1. Ga16AlY3C3 [Amm2, no. 38]: ML-r2SCAN single-crystal elastic constant C11 150 GPa
2. NiCu2SiSe4 [Fmm2, no. 42]: ML-r2SCAN single-crystal elastic constant C11 114 GPa
3. SnMn3Nb2 [Pmm2, no. 25]: ML-r2SCAN single-crystal elastic constant C11 216 GPa
4. Y2Cd [P63/mmc]: ML-r2SCAN single-crystal elastic constant C11 93 GPa
5. Ca2CuF6 [Cmce]: ML-r2SCAN single-crystal elastic constant C11 141 GPa
6. W3Pt2Ru4Os4Re3 [P-6m2, no. 187]: ML-r2SCAN single-crystal elastic constant C11 621 GPa
7. Au4SnZn2Sb [I4/mmm]: ML-r²SCAN+rVV10 single-crystal elastic constant C11 135 GPa
8. AgLaSrTe2O [Cmcm, no. 63]: ML-r²SCAN+rVV10 single-crystal elastic constant C11 95 GPa